Rough figures, taken from calculations and perturbed at random.

Going by approximate HSE, the binding energy of the complex (energy released on pairing) for Ca_Hf²⁻ + Nb_Hf⁺ -> (Ca_Hf–Nb_Hf)⁻ for Ca on Hf's site next to Nb on Hf's site in monoclinic HfO2 (P21/c) should be about 0.51 eV.
Approximate PBE0 predicts the binding energy of the complex (energy released on pairing) for Si_Al⁺ + V_La³⁻ -> (Si_Al–V_La)²⁻ for the complex formed by a lanthanum vacancy and a silicon dopant on an aluminum site in rhombohedral AlLaO₃ to be 0.17 eV.
In the approximate r2SCAN+rVV10 with HSE06 band edges description of a Fm3̄m K₂SiF₆(111)/R3̄ In₆WO₁₂(0001) junction, the CBO (K₂SiF₆ relative to In₆WO₁₂) is about 3.95 eV.
Checked the approximate HSE binding energy of the complex (energy released on pairing) for neutral defects for the complex formed by an oxygen vacancy and a silicon dopant on a lanthanum site in hexagonal La₂O₃ and got -0.1 eV.
Turning to Tl dissolved in Mo at 400 K, the approximate r²SCAN E_seg at the most stable site amounts to -1.80 eV.
Modelling the InAs₀.₁₈₇₅P₀.₇₅Sb₀.₀₆₂₅/In₀.₄₃₇₅Al₀.₅₆₂₅P₀.₆₂₅Sb₀.₃₇₅ heterojunction, strained to InP (001) with approximate HSE06 + spin-orbit coupling, one finds that the CBO (In₀.₄₃₇₅Al₀.₅₆₂₅P₀.₆₂₅Sb₀.₃₇₅ relative to InAs₀.₁₈₇₅P₀.₇₅Sb₀.₀₆₂₅) is 0.58 eV.
